Learned estimates of DFT results for real and hypothetical materials:

Crystal; Space group; Method; Young modulus [GPa]
Sc3Bi5O12 (scandium bismuth oxide); I213; ML-r²SCAN+U; 92